Rough figures, taken from calculations and perturbed at random

Within approximate HSE06, a complex of substitutional La on the Al sublattice and Zr at an Al site in alpha-Al2O3 (remark: some electrons of La_Al–Zr_Al(-2) may be the host's own) is found to have a binding energy (Fermi level at the conduction band's bottom) of 0.95 eV.